# Predictions of a model fitted to DFT for known or invented materials

Formula; Space group; Case; Method; Remark; Result
film of Pb(111) on C(111) (diamond structure); -; -; ML-r2SCAN+rVV10 with HSE06 band edges; -; ΦBn 3.77 eV
Nb3Au2 deposited on InAs(100); -; -; ML-r²SCAN; -; areal energy density of the interface 0.36 J m-2
GaO2H(100) (Pnma)/HgCdTe2(001) (P-4m2) [zincblende (100)] interface; -; -; ML-r2SCAN+rVV10 with HSE06 band edges; -; valence band step from HgCdTe2 to GaO2H -3.80 eV
SrCaGa2Al2; P-3m1; -; ML-r²SCAN; -; formation enthalpy -0.45 eV per atom
Sr2CrNbO6; Fm-3m; neutral O vacancy, O-rich; ML-r2SCAN+U; -; formation energy E_f 5.97 eV
Na4Bi4Te6Pb5Se7; P-1; -; ML-r2SCAN and r2SCAN+rVV10; -; εs 97
R-3c AlF3(10-14) on I-42d ZnSnAs2(100); -; -; ML-r2SCAN+rVV10 with HSE06 band edges; -; valence band step from ZnSnAs2 to AlF3 -7.09 eV
AgGaTe2(110) (I-42d)/Ba5Sb4(001) (Cmce) interface; -; -; ML-r2SCAN+rVV10 with HSE06 band edges; -; valence band step from Ba5Sb4 to AgGaTe2 -0.67 eV
As3VO6; Cmc21; -; ML-r2SCAN, with HSE06's ε∞; -; εs 9.8
VNi2 on AlGaN2(000-1); -; -; ML-r2SCAN with HSE06 band edges; this method failed a lab check; ΦBn 1.76 eV
YMn2SnGe; P4/nmm; -; ML-r²SCAN; -; plasma frequency 2.09 eV
BaMg2Pd3; P6/mmm; (30-31) surface; ML-r²SCAN; -; surface energy per unit area 0.93 J m-2